Formula	Space group	Method	Result
Zr9GeO20	C2/m	ML-HSE06	ε_∞ 4.47
ClMg2P	R-3m	ML-r2SCAN and r2SCAN+rVV10	ε_∞ 5.03
Na2HgGeSe4	I-4	ML-r²SCAN	ε_∞ 5.65
Br8CaMgNa4	P-1	ML-r²SCAN	electronic dielectric permittivity ε_el (r2SCAN meta-GGA) 2.88
Al2S4Sr	P41	ML-HSE06	ε_∞ 4.25
AcAl3N4	P2/c	ML-r²SCAN	ε_∞ 5.39
MgSi62Tc	R3m	ML-r²SCAN	ε_∞ 12.6
Ag2BeGeO2Te2	P1	ML-r²SCAN	electronic dielectric permittivity ε_el (r2SCAN meta-GGA) 7.86
Sr5Fe3O12F	P21	ML-HSE06	ε_∞ 4.44
Ag2In2La4MgO13	Cc	ML-HSE06	ε_∞ 5.17
InLaP2S6	P21	ML-r2SCAN and PBEsol+U	ε_∞ 6.71
Li2NbO6Sb	R3	ML-HSE06	ε_∞ 4.17
BaLu2S4	Pmmm	ML-r²SCAN	ε_∞ 5.54
HfIrBi	F-43m	ML-HSE06	ε_∞ 16.6
Cl4I2PdRb2	I4/mmm	ML-HSE06	ε_∞ 6.47
As2LaLiSr	P63mc	ML-r²SCAN	electronic dielectric permittivity ε_el (r2SCAN meta-GGA) 9.2
C9H24Ga2N2	P2/c	ML-r²SCAN	electronic dielectric permittivity ε_el (r2SCAN meta-GGA) 2.47
O5PW	P212121	ML-r2SCAN and HSE06	ε_∞ 4.26
As2CdCl2H4O4	R3m	ML-r2SCAN and r2SCAN+rVV10	ε_∞ 3.09
Ge2O7Y2	Pc	ML-HSE06	ε_∞ 3.31
Ag2BiGdS4	P2/m	ML-r²SCAN	ε_∞ 10.3
Rb3LaF6	P21/c	ML-HSE06	ε_∞ 1.96
Cr3O6Tl	Cm	ML-r²SCAN	electronic dielectric permittivity ε_el (r2SCAN meta-GGA) 6.29
FLiMoO3	P21/m	ML-r²SCAN	electronic dielectric permittivity ε_el (r2SCAN meta-GGA) 3.52